Estimated by a model fitted to DFT

m-HfO2, Re on Hf's site next to interstitial H by surrogate HSE06 → pair binding energy (Re_Hf(0) + H_i(+1) → Re_Hf–H_i(+1)) 0.12 eV